A fitted model's guesses for known or invented materials (not calculations):

We ran ML-r²SCAN on Sb3Bi on a-Al2O3 (remark: a learned potential made the glass; this method failed a lab check) and found that its effective work function is 4.42 eV.

When ReNi on a-ZrO2 is calculated with ML-r²SCAN (remark: a learned potential made the glass; this method failed a lab check), the effective work function is 4.34 eV.